Machine-learning estimates for real and hypothetical materials

Rb₂NaPaS₄ in P2/m by ML-r2SCAN+rVV10 shifted to the HSE06 gap => direct optical absorption coefficient α at λ = 589 nm 0.0 per μm
Ag₃NbSe₂S₂ in Cmm2, vanadium replacing Nb, optimal growth conditions for forming the defect by ML-r2SCAN+rVV10 with HSE06 band edges (remark: further charges may be stable) => formation energy at the VBM for charge state -1 2.40 eV
La13Gd3O24 in C2 by ML-r2SCAN => electron DOS effective mass 0.56 m_e
Sr2La4Bi3As in P-4m2 by ML-r2SCAN+rVV10 => reflectance at 550 nm 35.2 %
Sr₆Co(CN₂)₂N₃ in P2₁2₁2, 300 K by ML-r2SCAN => median phonon group velocity (heat-carrying modes) 2.26 km/s
Ca5Eu2Ag4Au5 in P4/mmm by ML-r2SCAN => DOS at the Fermi level 0.534 per eV per atom
Ni₆Ge₂Zn in P6̄2m by ML-r2SCAN => transverse elastic wave velocity vt 2.46 km/s
BaSrLaTaO₆ in P2₁2₁2₁ by ML-r2SCAN => abs(dh) 0.11 pC/N